Predictions of a model fitted to DFT for materials that may not exist (not calculations).

Interstitial Mg in AlGeSe3 (space group P-31m) was studied in an ML model of the study of a defect (r2SCAN+rVV10, against HSE06's band edges) (remark: further charges may be stable), where its defect formation energy for a midgap Fermi level, minimized over the allowed atomic chemical potentials equals 1.12 eV. Within an ML model of the study of a defect (r2SCAN+rVV10, against HSE06's band edges), a Li interstitial in CuO (space group C2/m, no. 12) (remark: further charges may be stable) is found to have a defect formation energy for a midgap Fermi level, minimized over the allowed atomic chemical potentials of 1.35 eV. A Na dopant on a Sr site in Sr₂Pb₃O₈ (space group P6₃mc, no. 186) (growth conditions giving the lowest defect formation energy) was studied in ML-r2SCAN with HSE06 band edges (remark: further charges may be stable), where its ΔH_f (E_F = E_VBM + E_g/2) equals 1.57 eV. An O dopant on a P site in RbPSeS₂ (space group Immm, no. 71) was studied in an ML model of the study of a defect (r2SCAN+rVV10, against HSE06's band edges, with one trapped carrier's self-interaction removed) (remark: further charges may be stable), where its defect formation energy for a midgap Fermi level, minimized over the allowed atomic chemical potentials equals 2.11 eV. Within ML-r2SCAN with HSE06 band edges, a H dopant on an O site in KLiNb₂O₄ (space group P6₃/mmc, no. 194) (growth conditions giving the lowest defect formation energy) (remark: further charges may be stable) is found to have a ΔH_f (E_F = E_VBM + E_g/2) of 1.50 eV. Within ML-r2SCAN with HSE06 band edges, a Tb dopant on an In site in InAlO₃ (space group P6₃/mmc, no. 194) (growth conditions giving the lowest defect formation energy) (remark: further charges may be stable) is found to have a ΔH_f (E_F = E_VBM + E_g/2) of 0.81 eV. A P dopant on a Si site in Al₄SiO₈ (space group C2/m, no. 12) (growth conditions giving the lowest defect formation energy) was studied in ML-r2SCAN with HSE06 band edges (remark: further charges may be stable), where its ΔH_f (E_F = E_VBM + E_g/2) equals 1.59 eV. A missing Zn atom in ZnTi₂O₂(PO₄)₂ (space group P2₁/c, no. 14) (growth conditions giving the lowest defect formation energy) was studied in ML-r2SCAN with HSE06 band edges (remark: further charges may be stable), where its ΔH_f (E_F = E_VBM + E_g/2) equals 1.85 eV. Within ML-r2SCAN with HSE06 band edges, a Cu-on-Ga antisite in InGa₄Cu₃O₁₂ (space group Cmm2, no. 35) (growth conditions giving the lowest defect formation energy) (remark: further charges may be stable) is found to have a ΔH_f (E_F = E_VBM + E_g/2) of 0.45 eV. Within ML-r2SCAN+rVV10 with HSE06 band edges, Mo on Zn's site in Ca5ZnSe6 (space group C2/m) (in the growth that favours it most) (remark: further charges may be stable) is found to have a ΔH_f (E_F = E_VBM + E_g/2) of 0.58 eV. Within ML-r2SCAN with HSE06 band edges, a Ca self-interstitial in Ca₂(S₂O₅)(SO₃) (space group P1̄, no. 2) (growth conditions giving the lowest defect formation energy) (remark: further charges may be stable) is found to have a ΔH_f (E_F = E_VBM + E_g/2) of 4.03 eV. Within ML-r2SCAN with HSE06 band edges, a Sb dopant on a Se site in BiRuSe (space group P2₁/c, no. 14) (growth conditions giving the lowest defect formation energy) (remark: further charges may be stable) is found to have a ΔH_f (E_F = E_VBM + E_g/2) of 0.54 eV.